- YB2 deposited on diamond(111): ML-r2SCAN with HSE06 band edges (remark: this method failed a lab check) n-type Schottky barrier 4.2 eV
- AuCu deposited on 3C-SiC(110): ML-r2SCAN with HSE06 band edges (remark: this method failed a lab check) n-type Schottky barrier 0.5 eV
- V3Sb deposited on 6H-SiC(000-1): ML-r2SCAN with HSE06 band edges (remark: this method failed a lab check) n-type Schottky barrier 1.2 eV
- ScIr2 on Ge(110): ML-r2SCAN with HSE06 band edges (remark: this method failed a lab check) n-type Schottky barrier 0.5 eV
- HfRh deposited on β-Ga2O3(100): ML-r2SCAN with HSE06 band edges (remark: this method failed a lab check) n-type Schottky barrier 0.1 eV
- Hf2Pd deposited on O-terminated diamond(001): ML-r2SCAN with HSE06 band edges (remark: this method failed a lab check) n-type Schottky barrier 2.9 eV
- RhSn deposited on SiGe(110): ML-r2SCAN with HSE06 band edges (remark: this method failed a lab check) n-type Schottky barrier 0.8 eV
- Hf5Si3 on α-Ga2O3(0001): ML-r2SCAN with HSE06 band edges (remark: this method failed a lab check) n-type Schottky barrier 0.0 eV